Values estimated by a neural network for known or invented materials (not simulated directly)

| crystal | method | remark | valence band offset ΔE_v (positive if lower in the second layer) [eV] |
|---|---|---|---|
| In0.25Ga0.75As/In0.1875Al0.1875Ga0.625As on GaAs(110) | ML-HSE06+SOC | this method failed a lab check | 0.1 |